Surrogate-model predictions

monoclinic hafnium oxide, Y–S defect pair (Y(Hf)–S(O))
functional: surrogate HSE06
pair binding energy for neutral pair from neutral constituents (positive = bound): 1.61 eV

cadmium telluride (F-43m), migration of the N interstitial, zinc-blende, charge state 0
functional: ML-estimated r²SCAN
migration barrier: 0.83 eV

2H-molybdenum disulfide, Sr–Ga defect pair (Sr(Mo)–Ga(Mo))
functional: ML-HSE06
remark: shallow levels aren't counted
(0/-) acceptor level above the valence band: 0.29 eV

zinc-blende GaP (F-43m), interstitial Co next to interstitial Cr
functional: ML-estimated HSE06
remark: shallow levels aren't counted
(2+/+) double donor level above the valence band: 0.83 eV

zinc selenide (F-43m), migration of the Be(Zn)–V(Zn) pair, zinc-blende, charge state -2
functional: ML-estimated r²SCAN
migration barrier: 1.55 eV

ZrSiO4 (I41/amd), B on Si's site next to In on Zr's site
functional: ML-HSE06
pair binding energy for (B(Si)–In(Zr))′′ formed from B(Si)′ + In(Zr)′ (positive = bound): -0.25 eV

cubic gallium arsenide, Mn–O defect pair (Mn(i)–O(As))
functional: estimated HSE06
remark: shallow levels aren't counted
(0/-) acceptor level above the valence band: 1.25 eV

4H-silicon carbide, O–Cu defect pair (O(C)–Cu(C))
functional: ML-HSE06
pair binding energy for Fermi level at the conduction band minimum (positive = bound): 1.5 eV

hexagonal lanthanum oxide (P-3m1), vacancy–C defect pair (V(O)–C(O))
functional: surrogate HSE06
pair binding energy for neutral pair from neutral constituents (positive = bound): 2.36 eV

c-silicon, Cu–Be defect pair (Cu(i)–Be(i))
functional: ML-predicted HSE06
pair binding energy for (Be(i)–Cu(i))• formed from Be(i)× + Cu(i)• (positive = bound): 0.61 eV

IGZO (P2/m), Li–Ba defect pair (Li(Ga)–Ba(Zn)), alloy with ordered site occupancy
functional: ML-HSE06
remark: shallow levels aren't counted
(-/2-) double acceptor level above the valence band: 1.45 eV

wurtzite AlN (P63mc), B on Al's site next to interstitial Ni
functional: ML-estimated HSE06
pair binding energy for (B(Al)–Ni(i))•• formed from B(Al)× + Ni(i)•• (positive = bound): 1.06 eV

BAs (F-43m), Pt migration by the interstitial mechanism, zinc-blende, charge 0
functional: ML-predicted r²SCAN
migration barrier: 1.29 eV

alpha-Al2O3 (R-3c), Cu on Al's site next to interstitial N
functional: surrogate HSE06
pair binding energy for (Cu(Al)–N(i))••• formed from Cu(Al)• + N(i)•• (positive = bound): 0.85 eV

YAG (Ia-3d), migration of the Pd interstitial, garnet, charge state +1
functional: ML-estimated r²SCAN
migration barrier: 0.55 eV

cassiterite (tin dioxide), Na–Cl defect pair (Na(Sn)–Cl(O))
functional: ML-HSE06
pair binding energy for Fermi level at the conduction band minimum (positive = bound): 2.1 eV

zinc-blende Si0.5Ge0.5, Sb–Cr defect pair (Sb(Si)–Cr(Ge)), alloy with ordered site occupancy
functional: estimated HSE06
pair binding energy for Fermi level in the middle of the gap (positive = bound): 0.48 eV

disilicon dinitride oxide (Cmc2_1), Zr–C defect pair (Zr(Si)–C(N))
functional: ML-estimated HSE06
pair binding energy for (C(N)–Zr(Si))× formed from C(N)× + Zr(Si)× (positive = bound): -0.36 eV

CuAu-I ordered InGaAs2 (P-4m2), F on As's site next to interstitial F, an ordered alloy
functional: ML-predicted HSE06
pair binding energy for (F(As)–F(i))• formed from F(As)•• + F(i)′ (positive = bound): 1.91 eV

alpha-beryllium oxide, N–Fe defect pair (N(O)–Fe(Be))
functional: surrogate HSE06
pair binding energy for neutral pair from neutral constituents (positive = bound): 2.75 eV

iridium (Fm-3m), migration of the Sb(Ir)–V(Ir) pair, fcc
functional: estimated r²SCAN
migration barrier: 2.37 eV

germanium-I, Li–C defect pair (Li(i)–C(i))
functional: ML-HSE06
pair binding energy for Fermi level at the valence band maximum (positive = bound): 0.48 eV

2H-WS2 (P63/mmc), interstitial K next to interstitial N
functional: ML-estimated HSE06
pair binding energy for neutral pair from neutral constituents (positive = bound): 1.58 eV

wurtzite zinc oxide, Cr–La defect pair (Cr(i)–La(Zn))
functional: ML-predicted HSE06
remark: shallow levels aren't counted
(2+/+) double donor level below the conduction band: 0.75 eV